None of the values below was calculated or measured; each is a machine-learned estimate of what the named method would yield. Some random noise has been added.

With ML-r²SCAN, the dopant segregation energy (positive if the dopant prefers the semiconductor interior to every interface site) for nitrogen on a host lattice site at the plane of contact between BeAu and Si (001) (remark: an idealized interface) is -1.8 eV.
Method: ML-HSE; property: binding energy of the complex (positive = bound) for neutral defects; structure: Ca incorporated on the Si sublattice adjacent to Sr incorporated on the Ge sublattice in zincblende SiGe (an ordered alloy); value: about 2.45 eV.
With the ML-HSE functional, the binding energy of the complex (positive if bound) for neutral pair from neutral constituents for a Se–W defect pair (SeSi–WSi) in Si (elemental silicon) works out to 2.03 eV.
For the complex binding energy for neutral defects (isolated defects minus complex) of a complex of substitutional Pt on the Si site and substitutional S on the Si site (Pt_Si–S_Si) in zincblende SiGe (alloy in an ordered configuration), ML-HSE yields about 1.36 eV.
System: the B_Ge–Na_i pair in diamond-cubic germanium (Fd-3m); functional: ML-HSE; Eb for neutral pair from neutral constituents (positive means attraction): 0.9 eV.
If you need the separation energy per unit area (after relaxation, impurity kept on the side that minimizes the energy) for Sb (0001)/C54-structured TiSi2 (001) with a sheet density of 5.8e14 chlorine atoms per cm² between film and substrate (remark: not checked against measurements), ML-r²SCAN gives 0.0 J/m2.
What does ML-HSE give for the binding energy (positive if they attract) (between neutral defects) of a vacancy of Te next to interstitial C in ZnTe (F-43m)? 4.0 eV.
In this work, the interface segregation energy (referenced to the dopant inside the semiconductor, negative if the best interface site attracts it) for YPt2 on Ge (001) with an extra carbon atom between lattice sites at the interface (remark: an idealized interface) at the ML-r²SCAN level is about -2.28 eV.
ML-r²SCAN predicts the bulk-to-interface segregation energy for the Hf5Ge3/Si (110) heterointerface hosting niobium at an interstitial site (remark: an idealized interface) to be -3.40 eV.
The ML-r²SCAN interface segregation energy (lowest-energy interface site minus semiconductor bulk site) for WSi2 (MoSi2 type) on Si (001) with the tellurium-on-Si substitution at the interface (remark: an idealized interface) is -1.91 eV.
Estimated solute segregation energy (energy with the dopant at its preferred interface site less that with it in the semiconductor) for the Hf_i defect at the Ge (111) face beneath a layer of Tl (remark: an idealized interface) (ML-r²SCAN): -1.6 eV.
